Ga4Zr3 (I4/mmm); ML-DFT-r2SCAN; plasma energy ħω_p: 4.0 eV
Yb6Cu22Zn (R3m); ML-DFT-r2SCAN; plasma energy ħω_p: 2.9 eV
B4La6Pt3Sb (Fmm2); ML-DFT-r2SCAN; plasma energy ħω_p: 2.0 eV
Ba2Pt5Si (Pbam); ML-DFT-r2SCAN; plasma energy ħω_p: 2.6 eV
S2Sc3Se (P6_3mc); ML-DFT-r2SCAN; plasma energy ħω_p: 3.0 eV
Ba2Hf2Ta9Zn2As7 (P21/m); ML-r2SCAN+rVV10; plasma energy ħω_p: 2.5 eV
SbSe2 (R-3m); ML-r2SCAN, from the Fermi surface; ⟨ħω_p⟩: 3.3 eV
IrSb6Ta2 (C2/m); ML-r2SCAN+rVV10; plasma energy ħω_p: 2.3 eV
As3Ga2Sb (P-4c2); ML-r2SCAN+rVV10; plasma energy ħω_p: 1.1 eV
HfLuSb2Se10Y6 (P-3m1); ML-DFT-r2SCAN; plasma energy ħω_p: 2.3 eV
AgFHgIr6Na3 (I-4m2); ML-DFT-r2SCAN; plasma energy ħω_p: 4.1 eV
Na2Os2O7 (Imma); ML-r2SCAN+rVV10; plasma energy ħω_p: 2.1 eV